Within ML-r²SCAN+rVV10, Mg2Ge3Se5S3 [No. 198] is found to have a ΔE_f of -0.67 eV per atom.
Within ML-r²SCAN with HSE06 band edges, In_Cd in ordered Mg0.75Cd0.25O [No. 47] (in the growth that favours it most) (remark: further charges may be stable) is found to have a ΔH_f (E_F = E_VBM + E_g/2) of -0.59 eV.
Within ML-r²SCAN+rVV10, RhGe2 [Immm] is found to have a ΔE_f of -0.29 eV per atom.
Within ML-r²SCAN with HSE06's shift, a-Bi33Sr8.8O58.2 (remark: a learned potential made the glass; this method failed a lab check) is found to have a predicted E_Tauc of 2.98 eV.
GaAlSi2As2 [P-1] was studied in ML-r2SCAN (remark: without LO-TO splitting), where its highest optical phonon frequency at Γ equals 448 1/cm.
TiSc2B6 [No. 194] was studied in ML-PBEsol+SOC, where its electrical resistivity at 300 K equals 8.5 μΩ-cm.
Within ML-r²SCAN with HSE06 band edges, Ca vacancy in CaCuSF [P4/nmm] (in the growth that favours it most) (remark: further charges may be stable) is found to have a ΔH_f (E_F = E_VBM + E_g/2) of -0.24 eV.
Within ML-r2SCAN, RbAu [Fm-3m] is found to have an optical dielectric constant calculated with r2SCAN of 3.68.
Within ML-r2SCAN, Zn5PtCa6 [No. 65] is found to have a shear modulus of elasticity of 23.8 GPa.
Within ML-r2SCAN, a (10-1)-oriented CdSbO2Cl surface [No. 11] (from the bulk band edges) is found to have a VBM depth below vacuum of 6.32 eV.
Within ML-r2SCAN, the HfO2–crystalline WAlC2 interface, with 7 O/nm² at the interface (remark: a learned potential made the glass) is found to have a work of separation with slabs frozen at the interface geometry of 3.13 J/m2.
a (111)-oriented Fe2TmSi2 surface [No. 139] was studied in ML-RPBE, where its RPBE ΔE_ads(*H) equals -0.24 eV.
AlFeMn14 [No. 123] was studied in ML-r2SCAN, where its bulk modulus B_0 equals 82 GPa.
Within ML-r2SCAN, LaAsO [No. 11] is found to have a ΔE_f of -2.52 eV per atom.
Within ML-r²SCAN+rVV10 with HSE06 band edges, P21/c MoO2(10-1) on Cmcm BaCu4S3(021) (remark: this method failed a lab check) is found to have an n-type Schottky barrier of 0.43 eV.
Within ML-r²SCAN+rVV10 with HSE06 band edges, V_Se in AlCuSe2 [No. 26] (in the growth that favours it most) (remark: further charges may be stable) is found to have a ΔH_f (E_F = E_VBM + E_g/2) of 2.46 eV.
Within ML-r²SCAN with HSE06's shift, a-Y31.4Al4.9Zr4.5Hf4O22.6N32.6 (remark: a learned potential made the glass; this method failed a lab check) is found to have a predicted E_Tauc of 3.05 eV.
the interface of InAlP (In fraction 0.6875) with GaAsP (P fraction 0.3125) on a (110) InP substrate was studied in ML-HSE06+SOC (remark: this method failed a lab check), where its valence-band edge of In0.6875Al0.3125P above that of GaAs0.6875P0.3125 equals -0.58 eV.
the Al2O3–Ru3Pb interface was studied in ML-r2SCAN (remark: a learned potential made the glass; this method failed a lab check), where its effective work function (EWF) equals 4.33 eV.
Within ML-r²SCAN+rVV10, Cmcm KCuO2 (110) on a R-3m GeSb2Te4 (0001) substrate (remark: this method failed a lab check) is found to have a work per unit area to separate the interface into two free surfaces of 0.21 J/m2.
Within ML-r2SCAN, the (0001) surface of Co3IrPd4 [P-3m1] is found to have an electron work function of 4.83 eV.
Within ML-r2SCAN, MoYB metallic glass (atomic ratio Mo:Y:B = 72:17:11) (remark: a learned potential made the glass) is found to have a formation energy E_f of 0.24 eV per atom.
Within ML-r²SCAN+rVV10 with HSE06 band edges, P312 SrGeTeO6(11-22) on P42/mnm SnO2(101) is found to have a valence-band edge of SrGeTeO6 above that of SnO2 of -0.65 eV.
Within ML-r2SCAN, a neutral O vacancy in Sr8HO7 [Fm-3m] (O-rich) is found to have a formation enthalpy of 6.77 eV.
Within ML-r²SCAN+rVV10, the Sn (101)/ML GaTe contact is found to have an unrelaxed interfacial cleavage energy of 0.30 J/m2.
ReAs5PdO3F2 [No. 123] was studied in ML-r²SCAN+rVV10, where its predicted energy gap equals 0.21 eV.
Within ML-r2SCAN, Ru19Ti5P12 [No. 189] is found to have a free-carrier plasma frequency of 1.66 eV.
Within ML-r²SCAN+rVV10, Pbcm PbO (100) on a R-3m Sb (0001) substrate (remark: this method failed a lab check) is found to have a work per unit area to separate the interface into two free surfaces of 0.33 J/m2.
Within ML-r²SCAN+rVV10, a-Si22.6La7.9B3.2Sr2.2O64.1 (remark: a learned potential made the glass) is found to have a formation energy E_f of -3.15 eV per atom.
Within ML-r²SCAN+rVV10, Pm-3m YZn (111) on a Pnma LaGaO3 (001) substrate (remark: this method failed a lab check) is found to have a work per unit area to separate the interface into two free surfaces of 2.59 J/m2.
Within an ML model of a dielectric-dependent hybrid+SOC, the interface of SrZr0.25Sn0.75O3 with SrHfO3 on a (001) SrTiO3 substrate (remark: this method failed a lab check) is found to have a conduction-band edge of SrHfO3 above that of SrZr0.25Sn0.75O3 of 0.85 eV.
Within ML-r2SCAN, a (100)-oriented SnOsO4 surface [No. 15] is found to have a VBM depth below vacuum of 5.55 eV.